# ML estimates for real and hypothetical materials (not calculations)

With ML-r2SCAN+U, we obtain for SrZnNiF₆ in P3̄1c (temp. 300 K) a lattice thermal conductivity κ_pure of isotopically pure material of 4 W/m-K.